Output of a DFT surrogate for real and hypothetical materials.

With ML-DFT-r2SCAN, we obtain for AuPd$_2$Nb (Pmmn) a formation enthalpy of -0.3 eV atom⁻¹.
Calculations on oxygen vacancy migration in Sn$_2$GeO$_3$ (Cmce) (ion charge: -2, path: the easiest) with ML-r²SCAN+U on a learned potential's paths yield a migration barrier of 0.8 eV.
Calculations on Ba$_3$C$_2$O$_6$ (R$\bar{3}$c) with ML-DFT-r2SCAN (remark: without LO-TO splitting) yield an ω$_{max}$(Γ) of 1392 cm-1.
With ML-r²SCAN+rVV10, we obtain for EuRbBr$_3$ (Pnma) an electron band mass of 0.4 m0.
With ML-DFT-r2SCAN, we obtain for SnTi$_2$ (P6$_3$/mmc) a mean linear CTE at 300 K of 10 ppm/K.
Calculations on HfRuTe (F-43m) with ML-DFT-r2SCAN yield an ε$_∞$ (r2SCAN) of 16.
With ML-DFT-r2SCAN, we obtain for a Hf$_2$Ni contact on GaAs (110) an energy per unit interface area of 0.1 J m⁻².
Calculations on the (151) surface of Zn3MoTl (Cmcm) with ML-DFT-r2SCAN yield a workfunction of 4.2 eV.
Calculations on aluminum replacing zinc in ordered ZnSe$_{0.8}$S$_{0.2}$ (R3m) with ML-r²SCAN with HSE06 band edges (remark: further charges may be stable) yield a charge-state transition level (0/1+) referenced to the VBM of 2.4 eV.
Calculations on ordered CdTe$_{0.25}$Se$_{0.75}$ (R3m) with ML-DFT-r2SCAN yield an ε$_∞$ (r2SCAN) of 7.0.
Calculations on I4122 CdAs2(100) on Fddd Ag2SO4(111) with ML-r²SCAN+rVV10 with HSE06 band edges yield a valence band offset E$_v$(CdAs$_2$) − E$_v$(Ag$_2$SO$_4$) of 1.6 eV.
With ML-DFT-r2SCAN, we obtain for Sn$_2$Ru$_3$Ta$_2$ (R3m) an effective mass (holes) of 0.7 m0.
With ML-DFT-HSE06, we obtain for phosphorus replacing nitrogen in germanium(IV) nitride (P6$_3$/m) (remark: further charges may be stable) a charge-state transition level (0/1+) referenced to the VBM of 0.9 eV.
With ML-DFT-PBEsol, we obtain for Mg5Ga2Bi (I4/mcm) an intrinsic resistivity at 300 K of 31 micro-ohm cm.
Calculations on MoTaO$_3$ (R3c) with ML-r²SCAN+U yield a formation enthalpy of -2.3 eV atom⁻¹.
Calculations on a VBi$_2$LiO$_6$(02$\bar{2}$1) slab (R3) (from the bulk band edges) with ML-DFT-HSE06 yield an ionization energy of 6.9 eV.
With ML-r²SCAN+rVV10, we obtain for C$_{16}$Se$_{12}$FClO$_3$S (P$\bar{1}$) an estimated bandgap of 1.0 eV.
Calculations on RuW$_2$Ge (P4/nmm) with ML-DFT-r2SCAN yield a compression modulus of 269 GPa.
Calculations on nitrogen replacing oxygen in Pt$_3$Ca$_2$O$_8$ (R$\bar{3}$m) with ML-DFT-HSE06 (remark: further charges may be stable) yield a charge-state transition level (1-/0) referenced to the VBM of 1.6 eV.
With ML-r²SCAN+rVV10 with HSE06 band edges, we obtain for P21/m In6S7(001) on Pnma MgB4(100) a valence band offset E$_v$(In$_6$S$_7$) − E$_v$(MgB$_4$) of -1.2 eV.
With ML-r²SCAN+rVV10, we obtain for ZrC (100)/ML GaS a rigid work of separation of 0.5 J m⁻².
Calculations on Be$_7$Ba$_2$F$_{18}$ (P$\bar{1}$) with ML-DFT-r2SCAN yield an effective mass (holes) of 25 m0.
With ML-r²SCAN+rVV10 with HSE06 band edges, we obtain for TiSe$_2$/ML SnSe (remark: this method failed a lab check) an electron injection barrier of 1.5 eV.
Calculations on a dilute Pt impurity in indium (I4/mmm) with ML-DFT-r2SCAN yield a solution energy referenced to the solute's elemental chemical potential of -0.4 eV.
Calculations on Ga$_\text{i}$ diffusion in Nb$_3$Ga$_2$GePdRu$_4$ (P$\bar{6}$2m) (path: the easiest) with ML-r²SCAN on a learned potential's paths yield a migration barrier of 0.6 eV.
Calculations on Ni$_3$Ge (I4/mmm) with ML-DFT-r2SCAN yield a plasma frequency of 4.6 eV.
Calculations on a PbSrS$_4$(001) slab (P4/nbm) (from the bulk band edges) with ML-DFT-HSE06 yield an ionization energy of 5.3 eV.
Calculations on the Pm$\bar{3}$m RbCaF$_3$ (100)/F$\bar{4}$3m InP (110) interface with ML-r²SCAN+rVV10 (remark: this method failed a lab check) yield a separation work of 0.5 J m⁻².
With ML-r²SCAN+U, we obtain for Ni$_3$Nb$_4$Ta$_2$Ca$_6$O$_{24}$ (P$\bar{4}$m2) an effective mass (holes) of 3 m0.
With ML-r²SCAN+rVV10, we obtain for amorphous Si0.39Y0.36Al0.25O0.598N0.731 (remark: a learned potential made the glass) a mass density of 3.9 g cm⁻³.
Calculations on amorphous Si$_{15.5}$Mg$_{8.9}$Y$_{8.9}$Sc$_{5.4}$O$_{61.3}$ with an ML model of a learned potential yield a mass density of 3.5 g cm⁻³.
Calculations on Ir$_2$BiSn$_3$La$_{24}$Se$_{18}$ (P4/mmm) with ML-DFT-HSE06 yield an estimated bandgap of 0.0 eV.